# Predictions of a model fitted to DFT for possibly hypothetical materials (not first-principles results)

Crystal; Symmetry; Method; Shear modulus [GPa]
FeRhRu intermetallic; P3m1; ML-r²SCAN; 114